This document contains no calculations or measurements, only machine-learned estimates of what each named method would give. Some random noise has been added.

For Pb(111) on B-ended aluminium diboride-type ZrB2(0001) with 1.2e15 Mg atoms per square centimetre between them (remark: not checked against measurements), we find the ML-estimated r2SCAN relaxed work of separation to be 1.1 J/m².
ML-estimated r2SCAN puts the interfacial segregation energy (energy at the preferred interface site, taking the semiconductor interior as zero) for the C interstitial at the interface of Os (hcp) on Si(001) (remark: an idealized interface) at -2.8 eV.
Density functional theory with ML-estimated r2SCAN puts the separation energy per unit area (after relaxation, impurity kept on the side that minimizes the energy) for Sb(0001) in contact with A-type sesquioxide-type La2O3(0001) across an interface containing O at 5.0 atoms per nm² (remark: not checked against measurements) at about 0.88 J/m².
Using ML-estimated r2SCAN+rVV10, we find that the relaxed film-substrate work of separation for the Cd(0001)/ZrC(001) (rock salt structure) junction incorporating 1.3e15 F atoms per square centimetre (remark: this method has passed no lab check, and failed one on pairs that react) is 1.30 J/m2.
The entry for germanium containing interstitial Ru attached to a cluster of four Sb substituted next to a vacancy (remark: all defects neutral) records the ML-estimated HSE06 stepwise interstitial binding energy as 2.02 eV.
If ML-estimated r2SCAN is used for Se on the Si sublattice located at the SiGe(110)/TiSi boundary (remark: an idealized interface), the resulting interfacial segregation energy (energy at the preferred interface site, taking the semiconductor interior as zero) is -2.63 eV.
